Machine-learning estimates for known or invented materials (not calculations).

When Ta15C14 in P42/mnm is calculated with ML-DFT-r2SCAN, the bulk modulus is 325 GPa.
When scheelite-type OsKO$_{4}$ is calculated with ML-DFT-r2SCAN, the bulk modulus is 25 GPa.
When NdBeB2ON3 in C2/c is calculated with ML-r²SCAN+U+rVV10, the bulk modulus is 177 GPa.
We ran ML-DFT-r2SCAN on Al$_{2}$CuCoTe$_{4}$ in No. 82 and found that its bulk modulus is 53 GPa.
We ran ML-DFT-r2SCAN on Y5Ni2Ag in I4/mcm and found that its bulk modulus is 61 GPa.
We ran ML-DFT-r2SCAN on CdSc$_{12}$C$_{13}$ in No. 10 and found that its bulk modulus is 136 GPa.
We ran ML-DFT-r2SCAN on Ru$_{10}$Pd$_{3}$Ir$_{15}$Gd$_{2}$ in No. 12 and found that its bulk modulus is 283 GPa.
When TaPa$_{2}$LiO$_{8}$ in No. 3 is calculated with ML-DFT-r2SCAN, the bulk modulus is 135 GPa.
When TaP2O7 in P21 is calculated with ML-DFT-r2SCAN, the bulk modulus is 58 GPa.
When IrHfTi$_{2}$ in No. 40 is calculated with ML-DFT-r2SCAN, the bulk modulus is 161 GPa.
When Ni$_{4}$Nb$_{4}$Ge$_{7}$ in No. 139 is calculated with ML-DFT-r2SCAN, the bulk modulus is 181 GPa.
We ran ML-DFT-PBEsol on Cu$_{4}$CaO$_{5}$ in No. 55 and found that its bulk modulus is 119 GPa.
When FeRb$_{2}$GeO$_{4}$ in No. 82 is calculated with ML-r²SCAN+U, the bulk modulus is 63 GPa.
When Ca$_{2}$La$_{6}$Si$_{12}$PdAu$_{3}$ in No. 99 is calculated with ML-DFT-r2SCAN, the bulk modulus is 84 GPa.
We ran ML-r²SCAN+rVV10 on C26H39Cl2DyN2O4 in C2 and found that its bulk modulus is 13 GPa.
When Ba$_{3}$GeSe$_{4}$ in No. 25 is calculated with ML-r²SCAN+rVV10, the bulk modulus is 38 GPa.
When La$_{10}$Na$_{8}$N$_{2}$Se$_{17}$ in No. 8 is calculated with ML-DFT-r2SCAN, the bulk modulus is 43 GPa.
We ran ML-DFT-r2SCAN on CdMn$_{5}$Nd$_{2}$B$_{7}$O$_{20}$ in No. 219 and found that its bulk modulus is 160 GPa.
We ran ML-DFT-r2SCAN on Rb3Tl2F6 in I4/mmm and found that its bulk modulus is 31 GPa.
We ran ML-DFT-r2SCAN on Al$_{2}$Ge in No. 129 and found that its bulk modulus is 79 GPa.
When InPd$_{4}$Ca$_{5}$ in No. 123 is calculated with ML-DFT-r2SCAN, the bulk modulus is 52 GPa.
When Zn$_{7}$Ni$_{5}$ in No. 164 is calculated with ML-r²SCAN+D4, the bulk modulus is 151 GPa.
When Sn$_{2}$CaO$_{5}$ in No. 55 is calculated with ML-DFT-r2SCAN, the bulk modulus is 128 GPa.
When GaSCl in No. 14 is calculated with ML-r²SCAN+D4, the bulk modulus is 17 GPa.
When ZnCaSrAs$_{2}$ in No. 107 is calculated with ML-DFT-r2SCAN, the bulk modulus is 47 GPa.
When BeLi$_{6}$O$_{4}$ in No. 15 is calculated with ML-DFT-r2SCAN, the bulk modulus is 92 GPa.
We ran ML-DFT-r2SCAN on Al4Ir2PdAg in R-3m and found that its bulk modulus is 180 GPa.
We ran ML-DFT-r2SCAN on Gd$_{3}$Mn$_{5}$Ni$_{8}$Ge$_{3}$Ru$_{6}$ in No. 166 and found that its bulk modulus is 161 GPa.
We ran ML-DFT-r2SCAN on Fe$_{4}$LaSi$_{2}$ in No. 136 and found that its bulk modulus is 115 GPa.
We ran ML-DFT-r2SCAN on PdIn$_{6}$ZnY$_{6}$ in No. 36 and found that its bulk modulus is 68 GPa.
When TlLaSeS in R3m is calculated with ML-r²SCAN+rVV10, the bulk modulus is 39 GPa.
When AlAg$_{2}$SbS$_{4}$ in No. 187 is calculated with ML-DFT-r2SCAN, the bulk modulus is 63 GPa.